Approximate values from a learned model for materials that may not exist (not first-principles results).

When the neutral point defect V(Ru) in Au₄GaHf₂RuSn [P4mm] (μ_Ru at the Ru-rich limit) is calculated with ML-r2SCAN, the defect formation enthalpy ΔHf is 1.13 eV.
We ran ML-r2SCANh on the neutral point defect V(O) in Al₂NaO₈Rb₃ [P-3m1] (μ_O at the O-rich limit) and found that its defect formation enthalpy ΔHf is 0.53 eV.
When the neutral point defect V(Pd) in Pd₄ScTi [F-43m] (μ_Pd at the Pd-rich limit) is calculated with ML-r2SCAN, the defect formation enthalpy ΔHf is 1.64 eV.
We ran ML-r2SCAN on the neutral point defect V(O) in Cu₄O₁₁PbRu₂Zr₃ [Cmcm] (μ_O at the O-rich limit) and found that its defect formation enthalpy ΔHf is 4.05 eV.
When the neutral point defect V(S) in indium zinc sulfide (ZnIn₂S₄) [Fd-3m] (μ_S at the S-rich limit) is calculated with ML-r2SCAN+rVV10, the defect formation enthalpy ΔHf is 2.93 eV.
We ran ML-r2SCAN+rVV10 on a neutral Se vacancy in Rb2Pt3Se4 [Fmmm] (Se-rich) and found that its defect formation enthalpy ΔHf is 2.49 eV.
When the neutral point defect V(S) in Cr₃CsS₅ [C2/m] (μ_S at the S-rich limit) is calculated with ML-r2SCAN, the defect formation enthalpy ΔHf is 3.04 eV.
We ran ML-r2SCAN on a neutral Ba vacancy in Ba2Cr7O18 [P-1] (Ba-rich) and found that its defect formation enthalpy ΔHf is 9.19 eV.
We ran ML-r2SCAN on the neutral point defect V(Hf) in ordered Hf₀.₇₅Ti₀.₂₅O₂ [P-1] (μ_Hf at the Hf-rich limit) and found that its defect formation enthalpy ΔHf is 15.07 eV.
When the neutral point defect V(N) in MgMo₂N₄Zn [Pnnn] (μ_N at the N-rich limit) is calculated with ML-r2SCAN, the defect formation enthalpy ΔHf is 2.81 eV.
We ran ML-r2SCAN on the neutral point defect V(Se) in Fe₇Se₂ [P2₁/c] (μ_Se at the Se-rich limit) and found that its defect formation enthalpy ΔHf is 1.71 eV.
When a neutral Te vacancy in SnV4Te8 [F-43m] (Te-rich) is calculated with ML-r2SCAN+rVV10, the defect formation enthalpy ΔHf is 1.81 eV.
When the neutral point defect V(Se) in Ag₂MgSe₄Sn [Pmn2₁] (μ_Se at the Se-rich limit) is calculated with ML-r2SCAN, the defect formation enthalpy ΔHf is 1.75 eV.
We ran ML-r2SCAN on the neutral point defect V(Pt) in Hf₂NbPt [P4/mmm] (μ_Pt at the Pt-rich limit) and found that its defect formation enthalpy ΔHf is 3.25 eV.
We ran ML-r2SCAN+U on a neutral Ni vacancy in NiWO4 [I41md] (Ni-rich) and found that its defect formation enthalpy ΔHf is 4.79 eV.
We ran ML-r2SCAN on the neutral point defect V(N) in HfN₂U [Fd-3m] (μ_N at the N-rich limit) and found that its defect formation enthalpy ΔHf is 4.27 eV.
When a neutral O vacancy in NaSbO3 [R3c] (O-rich) is calculated with ML-r2SCAN, the defect formation enthalpy ΔHf is 3.54 eV.
We ran ML-r2SCAN+rVV10 on the neutral point defect V(Mg) in magnesium silicon arsenide (MgSiAs₂) [Pca2₁] (μ_Mg at the Mg-rich limit) and found that its defect formation enthalpy ΔHf is 3.70 eV.
When the neutral point defect V(O) in AcBaO₆ScZr [C2/m] (μ_O at the O-rich limit) is calculated with ML-r2SCAN, the defect formation enthalpy ΔHf is 6.94 eV.
When the neutral point defect V(O) in CoK₅O₂Se [P4/mmm] (μ_O at the O-rich limit) is calculated with ML-r2SCAN, the defect formation enthalpy ΔHf is 5.22 eV.
When the neutral point defect V(In) in In₃PtSn₂Y₃ [P-62m] (μ_In at the In-rich limit) is calculated with ML-r2SCAN, the defect formation enthalpy ΔHf is 0.38 eV.
We ran ML-r2SCAN on the neutral point defect v(V) in AgCV₂ [P6₃/mmc] (μ_V at the V-rich limit) and found that its defect formation enthalpy ΔHf is 3.29 eV.
We ran ML-r2SCAN on the neutral point defect v(S) in Co₄LiS₈V [R3m] (μ_S at the S-rich limit) and found that its defect formation enthalpy ΔHf is 2.42 eV.
When the neutral point defect V(Nb) in NbNi₂O₈Ta [C2/m] (μ_Nb at the Nb-rich limit) is calculated with ML-r2SCAN, the defect formation enthalpy ΔHf is 13.44 eV.
When a neutral O vacancy in Bi2Au4O5 [Pnna] (O-rich) is calculated with ML-r2SCAN+U, the defect formation enthalpy ΔHf is 2.14 eV.
When the neutral point defect V(Al) in Al₄MnNi₁₅ [P4/mmm] (μ_Al at the Al-rich limit) is calculated with ML-r2SCAN, the defect formation enthalpy ΔHf is 3.44 eV.
When the neutral point defect V(Se) in BaSeSn₂Y [R3m] (μ_Se at the Se-rich limit) is calculated with ML-r2SCAN, the defect formation enthalpy ΔHf is 4.59 eV.
We ran ML-r2SCAN on the neutral point defect V(In) in ordered Sc₀.₁₂₅In₀.₈₇₅N [Cm] (μ_In at the In-rich limit) and found that its defect formation enthalpy ΔHf is 5.55 eV.
We ran ML-r2SCAN on the neutral point defect V(O) in Ba₅O₁₅P₄ [P-3m1] (μ_O at the O-rich limit) and found that its defect formation enthalpy ΔHf is 4.76 eV.
When the neutral point defect V(Ga) in Ga₄O₃ [I4₁/amd] (μ_Ga at the Ga-rich limit) is calculated with ML-r2SCAN, the defect formation enthalpy ΔHf is 0.36 eV.
When the neutral point defect V(N) in N₃SrZr₂ [P-3m1] (μ_N at the N-rich limit) is calculated with ML-r2SCAN, the defect formation enthalpy ΔHf is 3.64 eV.
We ran ML-PBEsol on the neutral point defect V(Ca) in ordered Sr₀.₅Ca₁.₅Sb [P2/m] (μ_Ca at the Ca-rich limit) and found that its defect formation enthalpy ΔHf is 0.94 eV.